A fitted model's guesses (not calculations)

[ML-HSE06 on a learned potential's paths] Ag3GeO5Sc in Cm, germanium diffusion via vacancies, ion charge: 2, path: the easiest: Em = 1.5 eV